GaAs1−xSbx (x = 0.3125)/GaAs1−xSbx (x = 0.25) heterostructure on a (001) InP substrate
functional: ML-HSE06 with spin–orbit coupling
remark: this method failed a lab check
hole barrier from the first layer into the second: 0.03 eV

AlAs/Si1−xGex (x = 0.5625) heterostructure on a (001) GaSb substrate
functional: ML-HSE06 with spin–orbit coupling
remark: this method failed a lab check
hole barrier from the first layer into the second: -0.78 eV

GaAs0.875Sb0.125/AlP0.75Sb0.25 on GaP(001)
functional: ML-HSE06 with spin–orbit coupling
remark: this method failed a lab check
hole barrier from the first layer into the second: 0.57 eV

In0.875Al0.125As0.5625P0.4375/In0.375Ga0.625As0.8125Sb0.1875 on InP(001)
functional: ML-HSE06 with spin–orbit coupling
remark: this method failed a lab check
hole barrier from the first layer into the second: -0.41 eV

InxGa1−xAs (x = 0.1875)/InAs1−xPx (x = 0.8125) heterostructure on a (001) In0.0625Ga0.9375As substrate
functional: ML-HSE06 with spin–orbit coupling
remark: this method failed a lab check
hole barrier from the first layer into the second: 0.21 eV

InxAl1−xN (x = 0.1875)/AlxGa1−xN (x = 0.125) heterostructure on a (0001) Al0.5Ga0.5N substrate
functional: ML-HSE06 with spin–orbit coupling
remark: this method failed a lab check
hole barrier from the first layer into the second: -0.21 eV

AlxGa1−xN (x = 0.0625)/ZnO heterostructure on a (0001) GaN substrate
functional: ML-HSE06 with spin–orbit coupling
remark: this method failed a lab check
hole barrier from the first layer into the second: -0.15 eV

AlAs/In0.6875Ga0.3125As0.25P0.75 heterostructure on a (001) GaAs0.25Sb0.75 substrate
functional: ML-HSE06 with spin–orbit coupling
remark: this method failed a lab check
hole barrier from the first layer into the second: -0.15 eV

In0.125Al0.8125Ga0.0625N/AlxGa1−xN (x = 0.0625) heterostructure on a (0001) ZnO substrate
functional: ML-HSE06 with spin–orbit coupling
remark: this method failed a lab check
hole barrier from the first layer into the second: -0.36 eV

InAs1−xPx (x = 0.625)/InAs1−xPx (x = 0.8125) heterostructure on a (001) InP substrate
functional: ML-HSE06 with spin–orbit coupling
remark: this method failed a lab check
hole barrier from the first layer into the second: 0.12 eV

AlxGa1−xN (x = 0.1875)/In0.125Al0.6875Ga0.1875N heterostructure on a (10−10) GaN substrate
functional: ML-HSE06 with spin–orbit coupling
remark: this method failed a lab check
hole barrier from the first layer into the second: 0.18 eV

Cd0.4375Mg0.5625S0.9375Se0.0625/In0.875Ga0.125As0.25P0.75 on InP(001)
functional: ML-HSE06 with spin–orbit coupling
remark: this method failed a lab check
hole barrier from the first layer into the second: -1.41 eV

GaAs1−xPx (x = 0.4375)/In0.5625Al0.0625Ga0.375P heterostructure on a (110) Ge substrate
functional: ML-HSE06 with spin–orbit coupling
remark: this method failed a lab check
hole barrier from the first layer into the second: 0.31 eV

InxGa1−xP (x = 0.8125)/In0.4375Al0.3125Ga0.25P heterostructure on a (110) GaAs substrate
functional: ML-HSE06 with spin–orbit coupling
remark: this method failed a lab check
hole barrier from the first layer into the second: 0.33 eV

Al0.25Ga0.75P0.3125Sb0.6875/In0.125Al0.875As0.6875Sb0.3125 heterostructure on a (001) InAs substrate
functional: ML-HSE06 with spin–orbit coupling
remark: this method failed a lab check
hole barrier from the first layer into the second: 0.41 eV

Al0.375Ga0.625As0.3125P0.375Sb0.3125/In0.3125Ga0.6875As0.3125P0.6875 heterostructure on a (001) Si0.25Ge0.75 substrate
functional: ML-HSE06 with spin–orbit coupling
remark: this method failed a lab check
hole barrier from the first layer into the second: 0.43 eV

Ge1−xSnx (x = 0.125)/Si1−xGex (x = 0.625) heterostructure on a (001) Si0.875Ge0.125 substrate
functional: ML-HSE06 with spin–orbit coupling
remark: this method failed a lab check
hole barrier from the first layer into the second: 0.66 eV

Hg0.125Mg0.875Se0.0625Te0.9375/CdTe on CdTe(001)
functional: ML-HSE06 with spin–orbit coupling
remark: this method failed a lab check
hole barrier from the first layer into the second: -0.47 eV

GaAs1−xSbx (x = 0.5)/GaAs heterostructure on a (001) In0.25Ga0.75P substrate
functional: ML-HSE06 with spin–orbit coupling
remark: this method failed a lab check
hole barrier from the first layer into the second: 0.69 eV

GaAs1−xSbx (x = 0.5)/In0.0625Ga0.9375As0.4375Sb0.5625 heterostructure on a (001) GaSb substrate
functional: ML-HSE06 with spin–orbit coupling
remark: this method failed a lab check
hole barrier from the first layer into the second: 0.00 eV

AlxGa1−xAs (x = 0.1875)/AlxGa1−xAs (x = 0.9375) heterostructure on a (001) GaP substrate
functional: ML-HSE06 with spin–orbit coupling
remark: this method failed a lab check
hole barrier from the first layer into the second: 0.46 eV

AlxGa1−xN (x = 0.4375)/MgxZn1−xO (x = 0.25) heterostructure on a (0001) GaN substrate
functional: ML-HSE06 with spin–orbit coupling
remark: this method failed a lab check
hole barrier from the first layer into the second: -0.16 eV

CdSe/In0.5625Al0.4375P on In0.25Ga0.75P(110)
functional: ML-HSE06 with spin–orbit coupling
remark: this method failed a lab check
hole barrier from the first layer into the second: 0.10 eV

In0.1875Al0.4375Ga0.375As/AlAs0.125P0.875 on GaAs(110)
functional: ML-HSE06 with spin–orbit coupling
remark: this method failed a lab check
hole barrier from the first layer into the second: 0.73 eV

In0.1875Al0.8125As0.8125P0.1875/In0.5Al0.5P on In0.25Ga0.75As(001)
functional: ML-HSE06 with spin–orbit coupling
remark: this method failed a lab check
hole barrier from the first layer into the second: 0.22 eV

In0.1875Al0.4375Ga0.375As0.375Sb0.625/GaSb heterostructure on a (001) In0.625Al0.375As substrate
functional: ML-HSE06 with spin–orbit coupling
remark: this method failed a lab check
hole barrier from the first layer into the second: -0.45 eV

InAs1−xPx (x = 0.375)/Al0.0625Ga0.9375As0.4375Sb0.5625 heterostructure on a (001) InAs substrate
functional: ML-HSE06 with spin–orbit coupling
remark: this method failed a lab check
hole barrier from the first layer into the second: -0.54 eV

InxGa1−xAs (x = 0.125)/In0.25Ga0.75As0.4375P0.5625 heterostructure on a (001) GaAs substrate
functional: ML-HSE06 with spin–orbit coupling
remark: this method failed a lab check
hole barrier from the first layer into the second: 0.28 eV

Zn0.8125Cd0.1875S0.4375Se0.5625/Ge heterostructure on a (001) GaAs substrate
functional: ML-HSE06 with spin–orbit coupling
remark: this method failed a lab check
hole barrier from the first layer into the second: -1.66 eV

Al0.375Ga0.625As0.8125P0.1875/GaP1−xSbx (x = 0.25) heterostructure on a (001) GaAs0.3125P0.6875 substrate
functional: ML-HSE06 with spin–orbit coupling
remark: this method failed a lab check
hole barrier from the first layer into the second: -0.39 eV

ZnxCd1−xTe (x = 0.0625)/HgxCd1−xTe (x = 0.5625) heterostructure on a (001) CdTe substrate
functional: ML-HSE06 with spin–orbit coupling
remark: this method failed a lab check
hole barrier from the first layer into the second: -0.28 eV

InxGa1−xAs (x = 0.8125)/In0.625Al0.375P0.5Sb0.5 heterostructure on a (110) InP substrate
functional: ML-HSE06 with spin–orbit coupling
remark: this method failed a lab check
hole barrier from the first layer into the second: -0.14 eV